Surrogate-model predictions

periclase (MgO), Mn_i defect directly beside one Be atom in an interstitial position
functional: ML-estimated HSE06
remark: shallow levels aren't counted
ε(+5/+4) measured down from the conduction band edge: 5.36 eV

monoclinic HfO2, first-neighbour pair formed by Na at an interstitial site and Mg on the Hf sublattice
functional: estimated HSE06
remark: shallow levels aren't counted
transition level below conduction band (+1/-1): 4.7 eV

baddeleyite (ZrO2), nearest-neighbor pair of substitutional Sn on the Zr sublattice and Si at a Zr site
functional: ML-predicted HSE06
remark: shallow levels aren't counted
depth of the +1/0 level below the CBM: 4.45 eV

wurtzite GaN, Y atom occupying a Ga site beside W in place of one Ga atom
functional: ML-estimated HSE06
remark: shallow levels aren't counted
distance of the +2/+1 level below the conduction band: 1.32 eV